Properties predicted by machine learning for materials that may not exist.

[ML-r²SCAN] Ba12IrPd6 (space group No. 148): mean atomic volume = 40 Å^3/atom
[ML-r²SCAN] SrIr2GaSi (space group No. 129): DFT+SOC formation energy = -0.8 eV per atom
[ML-r²SCAN+rVV10] Ba3Y3Cd4Sb4As4 (space group No. 12): estimated band gap with SOC = 0.0 eV
[ML-r²SCAN+U] ZnFe(BiO4)2 (space group No. 11): gravimetric heat capacity at constant volume (298 K) = 0.36 J g⁻¹ K⁻¹
[ML-r²SCAN+rVV10] Sn4Bi3Se (space group No. 65): estimated band gap with SOC = 0.0 eV
[ML-HSE06+SOC] Ge0.9375Sn0.0625/InP on Al0.75Ga0.25Sb(001): estimated Eg(Ge0.9375Sn0.0625) = 0.07 eV
[ML-r²SCAN] CuRhGa2 (space group Cmcm): unscreened plasma energy (minimum over polarisation directions) = 3.1 eV
[ML-r²SCAN] Sr3Cu2O5 (space group No. 63): estimated minimum direct band gap = 1.3 eV